amorphous Si0.8Sr0.11La0.09O1.85
functional: an ML model of a learned potential
density: 2.8 g/cm3

amorphous Sb31Te69
functional: ML-HSE06
remark: a learned potential made the glass
predicted bandgap energy with band tails omitted: 1.1 eV

orthorhombic CoCaSrGe3 (space group No. 69)
functional: ML-r²SCAN
bare plasma frequency ω_pl: 2.1 eV

CaEu2ZnV2O9 (space group P21/c)
functional: ML-HSE06
remark: without LO-TO splitting
highest Γ-point phonon frequency: 842 cm^-1